Within ML-r²SCAN, Ni2P2Rb [#63] is found to have an unscreened Drude plasma energy of 3.1 eV.

Within ML-r²SCAN, Pd2ScSi2 [#139] is found to have a bulk modulus of elasticity of 147 GPa.

Within ML-r2SCAN+U, CaFeMnO6Ti [#7] is found to have an elastic stiffness constant C13 of 124 GPa.

Within ML-r²SCAN, Nb4FePdPt2 [Cm] is found to have an ωp,min of 2.9 eV.

In3TaSe4 [I-43m] (at 300 K) was studied in ML-r2SCAN+rVV10, where its frequency below which phonons contribute 90% of κL equals 100 1/cm.

Fm-3m Ag(100) on Fd-3m ZnAl2S4(111) was studied in ML-r2SCAN+rVV10, where its shortest nearest-neighbor distance across the interface equals 2.5 angstrom.

Within ML-r²SCAN, NiVO3 [Cmcm] is found to have an E(VB) − E(VB−1) in the spin channel of the valence-band maximum of 0.01 eV.

AlN3W [#63] was studied in ML-r²SCAN, where its stabilisation energy of the electron polaron equals 71 meV.

Y7Th2C3Cs3F6 [Cm] was studied in ML-r²SCAN, where its volume equals 24 A^3/atom.

Within ML-r²SCAN, Al4BaSr [#44] is found to have a cohesive energy Ec of 3.3 eV/atom.

Cu8O32ReV7 [#8] was studied in ML-r2SCAN+U, where its speed of sound (longitudinal) equals 5.6 km/s.

Mn5O24TiV6 [#1] was studied in ML-r2SCAN+U, where its energy difference from the first conduction band to the next with the same spin equals 0.2 eV.

Within ML-r2SCAN+rVV10 shifted to the HSE06 gap, Cl2CuP4S4 [#62] is found to have a theoretical maximum power conversion efficiency of a 0.5 μm thick solar cell from direct absorption of 4 %.

Within ML-r²SCAN, Y2NbZnC [P4/mmm] (remark: probably metallic, and in good metals electrons carry most of the heat) is found to have an amorphous limit of the lattice thermal conductivity of 1.0 W/mK.

Y2Sc2Ge2N [I4/mmm] was studied in ML-r²SCAN, where its interband ε2 at 1.25 eV equals 15.

Al3In4MgSr2 [#115] was studied in ML-r²SCAN, where its interband ε2 at 2 eV equals 30.

Li2NiO2 [Cmc21] was studied in ML-r2SCAN+U, where its F_vib(50 K) equals 78 meV per atom.

Within ML-r²SCAN, MgSc5Sn3 [#193] is found to have an rms Fermi velocity ⟨v_F²⟩^(1/2) of 2.8 ×10⁵ m/s.

Within ML-r²SCAN, CaIn4Mg7Sn6 [#11] is found to have a visible light transmission (VLT) through a 10 nm film of 15 %.

SrSc2ZnSn6Ru [P-1] was studied in ML-r²SCAN, where its optical reflectivity R at 550 nm equals 55 %.

Nb2N2In [P-3m1] was studied in ML-r²SCAN, where its C_abs/V of a small sphere in water (700–1350 nm) equals 4.8 μm²/μm³.

BaCrFr6O13Si3 [#36] was studied in ML-r2SCAN shifted to the HSE06 gap, where its nc(589 nm) equals 1.8.

Ag4HfS4 [#121] was studied in ML-r2SCAN+rVV10, where its F_vib(200 K) equals -7 meV per atom.

Within ML-r2SCAN + SOC, CuO4Zn3 [#8] is found to have an energy separation of the spin-split valence bands of 0.2 meV.

Within ML-r²SCAN, AgAuHfTi [#99] is found to have an elastic stiffness constant C11 of 192 GPa.

InNaO2 [#5] (300 K) was studied in ML-r²SCAN, where its heat-capacity-weighted anharmonic phonon linewidth as a percentage of frequency equals 2.3.

Within ML-r²SCAN, Gd9Cr10B23Mo3 [F222] is found to have an elastic stiffness constant C12 of 72 GPa.

GaMn2Pt2 [#59] was studied in ML-r²SCAN, where its C_abs/V of a small sphere in water (700–1350 nm) equals 5.3 μm²/μm³.

Within ML-r²SCAN, a (100)-oriented surface of FPoTb [#198] (from the bulk band edges) (remark: 4f levels left out) is found to have a CBM depth below vacuum of 3.2 eV.

La6S5 [#12] was studied in ML-r²SCAN, where its density of states at the Fermi energy equals 0.57 per eV per atom.

Within ML-HSE06, Hg3S4Zn [#215] is found to have a predicted min. direct gap (incl. SOC) of 1.0 eV.

Al8Cr3Rh9Sc3Zr7 [#44] was studied in ML-r²SCAN, where its interband ε2 at 2 eV equals 22.